Rough figures, taken from calculations and perturbed at random

{"formula": "ZnS", "sg": "F-43m", "case": "Mo_i migration, zinc-blende, charge state 0", "xc": "approximate DFT-r2SCAN", "remark": "At the highest saddle the closed shell isn't the lowest electronic state; If the spin changes on the way, to 4 unpaired electrons, the barrier in r2SCAN could be as low as 0.73 eV; If the spin changes on the way, to 4 unpaired electrons, the barrier in HSE06 could be as low as 0.77 eV; If the spin changes on the way, to 2 unpaired electrons, the barrier in r2SCAN in the smaller cell could be as low as 1.20 eV", "migration barrier for 3D percolation [eV]": 2.14}
{"formula": "ZnTe", "case": "Br_i migration, charge state -1", "xc": "approximate DFT-r2SCAN", "migration barrier for 3D percolation [eV]": 0.58}
{"formula": "ZrO2", "sg": "P2_1/c", "case": "diffusion of Zr-site Ga via Zr vacancies, monoclinic, charge state -5", "xc": "approximate DFT-HSE06", "remark": "The guest and the vacancy have formal charges of one sign, so they may repel, and be kept together only by the definition", "migration energy barrier along the [0 1 0] direction [eV]": 2.38}
{"formula": "Sc2O3", "sg": "Ia-3", "case": "diffusion of Sc-site Zn via Sc vacancies, bixbyite, charge state -4", "xc": "approximate DFT-r2SCAN", "remark": "The guest and the vacancy have formal charges of one sign, so they may repel, and be kept together only by the definition", "migration barrier for 3D percolation [eV]": 2.5}
{"formula": "Si", "sg": "Fd-3m", "case": "Sn migration by the vacancy mechanism, diamond-cubic, on Si's site, paired with a vacancy of Si, charge -1, unpaired electrons: 1", "xc": "approximate DFT-r2SCAN", "migration barrier for 3D percolation [eV]": 1.42}
{"formula": "GaP", "case": "C_i migration, charge state +2", "xc": "approximate DFT-r2SCAN", "migration barrier for 3D percolation [eV]": 1.35}
{"formula": "Y2O3", "sg": "Ia-3", "case": "diffusion of Y-site Ga via Y vacancies, bixbyite, charge state -3", "xc": "approximate DFT-r2SCAN", "migration barrier for 3D percolation [eV]": 2.12}
{"formula": "Al2O3", "sg": "R-3c", "case": "Br_i migration, corundum, charge state -1", "xc": "approximate DFT-HSE06", "migration barrier for 3D percolation [eV]": 1.87}